A fitted model's guesses for real and hypothetical materials.

Ba7Sb15Te28Mo3Se5 [P63mc] was studied in ML-r²SCAN+rVV10, where its hole effective mass equals 2.66 m_0.
Within ML-r2SCAN, tetragonal SrAg$_{2}$F$_{8}$ [I$\bar{4}$] is found to have a hole effective mass of 15.9 m_0.